Machine-learning estimates, not calculations

Within ML-predicted hybrid DFT (HSE06), the W(Hf)-Ta(Hf) associate in monoclinic HfO2 [P21/c] is found to have an E_b for Ta(Hf)^-1 + W(Hf)^-1 -> (Ta(Hf)–W(Hf))^-2 (positive = bound) of 0.01 eV.